Rough figures, taken from calculations and perturbed at random.

Method: approximate HSE06; property: binding energy (positive if they attract) (Fermi level at the conduction band's bottom); structure: the La_Al-Mg_Al associate in α-aluminum oxide (R-3c); value: -0.15 eV.
For Sc substituting for Ga at the InAs/GaSb(001) heterointerface (impurity sheet density 1.33×10¹⁴ cm⁻²), we find the approximate HSE06 shift of the band offsets (InAs less GaSb) to be about 0.0 eV.
In this work, the binding energy (positive if they attract) (between neutral defects) for C on Si's site next to Cl on C's site in 4H-SiC (P63mc) (remark: C_Si–Cl_C can rearrange into a lower defect) at the approximate HSE06 level is 2.64 eV.
Approximate r²SCAN (Ansatz, unrelaxed, spin orbit: False) segregation energy from the bulk for Si-site B at the junction of amorphous Hf0.50Si0.50 with Si (sample no. 4, layer 1, site no. 2, local environment: 1 Hf, 3 Si): about -0.45 eV.
Applied to C on As's site next to Cu on Ga's site in zinc-blende GaAs (F-43m), approximate r2SCAN gives the binding energy (positive if they attract) (C_As(-1) + Cu_Ga(-2) → C_As–Cu_Ga(-3)) as about -0.9 eV.
When Ge on Zr's site next to Mg on Zr's site in monoclinic ZrO2 (P21/c) (remark: the host may rearrange around Ge_Zr–Mg_Zr(0)) is treated with approximate PBE0, the transition level above valence band (0/-2) is 1.6 eV.
In the approximate HSE06 description of In in place of Ge or Si at the interface of Si0.5Ge0.5 on Ge(001) (1.55×10¹⁴ per cm²) (remark: the alloy is an ordered stand-in), the segregation energy (from the interior of Si0.5Ge0.5) is about -0.2 eV.
The approximate r2SCAN functional places the segregation energy at the deepest site for Pd in W at 400 K at about -1.6 eV.
Our approximate r2SCAN estimate of the upper bound on the migration barrier (within the (2 0 -1) plane) for Mg migration by the interstitial mechanism in Ga2O3 (C2/m, β-phase, charge +2) is 0.8 eV.
Q: What is the approximate HSE06 transition level below conduction band (+7/+5) for the N_O-W_In associate in InGaZnO4 (IGZO) (P2/m, long-range-ordered alloy) (remark: N_O–W_In(+7) has rearranged away from the named sites; N_O–W_In(+7) may not be converged; N_O–W_In(+5) is lower with its parts further apart; the host may rearrange around N_O–W_In(+5); N_O–W_In(+5) may not be converged)? A: about 2.69 eV.
For gallium replacing germanium or silicon at the interface of Si0.5Ge0.5 grown on (001)-oriented germanium (impurity sheet density 0.78×10¹⁴ cm⁻²) (remark: the alloy is an ordered stand-in), approximate r2SCAN gives the segregation energy (from the interior of Si0.5Ge0.5) as -0.12 eV.
Using approximate r2SCAN, we find that the solute-vacancy binding energy (positive if they attract) for In migration by the vacancy mechanism in Ni (Fm-3m, fcc, on Ni's site, paired with a vacancy of Ni) is 0.40 eV.
Property: binding energy (positive if they attract) (N_O(-1) + v_Al(-3) → N_O–v_Al(-4)); system: the N_O-V_Al associate in sapphire (aluminum oxide) (remark: N_O–v_Al(-4) may not be converged; N_O–v_Al can rearrange into a lower defect; v_Al can rearrange into a lower defect); approximate PBE0 value: -1.27 eV.
The predicted lowest energy found relative to the nearest pair (charge 0, 2.52 Å apart) for Be on C's site next to S on C's site in C (Fd-3m), using approximate r2SCAN, is about 1.9 eV.
If approximate PBE0 is used for the Ba_Hf-F_i associate in monoclinic hafnia (remark: Ba_Hf–F_i can rearrange into a lower defect), the resulting transition level above valence band (-1/-3) is about 2.41 eV.
Density functional theory with approximate r²SCAN+rVV10 puts the work of separation for SrTa2O6(101) covered by CuAl2(101) (remark: this method failed a lab check: work of separation) at about 0.78 J/m².
